# Properties predicted by machine learning for possibly hypothetical materials (not calculations)

Calculations on Rb3ErF6 in Fm-3m, cubic with ML-r2SCAN+rVV10 yield an enthalpy of formation of -3.57 eV per atom.

With ML-r2SCAN+rVV10, we obtain for NaMg2AlTe4 in Pnma, orthorhombic an enthalpy of formation of -0.89 eV per atom.

With ML-r2SCAN+U, we obtain for Ni3VO4 in Pnnm, orthorhombic an enthalpy of formation of -1.46 eV per atom.

Calculations on Ac2PtO5 in P-1, triclinic with ML-r²SCAN yield an enthalpy of formation of -2.60 eV per atom.

Calculations on Li3MgAsSe in R-3m, rhombohedral with ML-r2SCAN+rVV10 yield an enthalpy of formation of -1.12 eV per atom.

Calculations on MgAu2Ga in I4/mmm, tetragonal with ML-r²SCAN yield an enthalpy of formation of -0.33 eV per atom.

Calculations on Ir2Te in P4/mmm, tetragonal with ML-r²SCAN yield an enthalpy of formation of 0.10 eV per atom.

With ML-r²SCAN, we obtain for Ti17Zn12 in I-43m an enthalpy of formation of -0.17 eV per atom.